Surrogate-model predictions

formula, symmetry, case, theory, result
α-Al2O3, -, C_O-Cu_i pair, estimated HSE06, binding energy (positive if they attract) (C_O(+3) + Cu_i(+2) → C_O–Cu_i(+5)) -1.44 eV
diamond cubic Si, Fd-3m, Fe on Si's site next to In on Si's site, surrogate HSE06, energy gain upon Fe_Si(+1) + In_Si(-1) → Fe_Si–In_Si(0) 0.81 eV
zinc-blende GaAs, -, tantalum at a gallium site paired with a nickel atom at an interstitial site, ML-predicted HSE06, binding energy (positive if they attract) (Fermi level at mid-gap) 0.21 eV
hexagonal La2O3, -, Cd_La substitution paired with nitrogen in place of one oxygen atom, ML-HSE06, binding energy with pair and constituents neutral 1.78 eV